Formula, Symmetry, Method, "Directionally averaged lattice thermal conductivity κl at 300 K for a monoisotopic composition (Peierls–Boltzmann equation, r2SCAN) [W/(m K)]"
Al6Sb4Se3, R3, ML-r2SCAN+rVV10, 9.4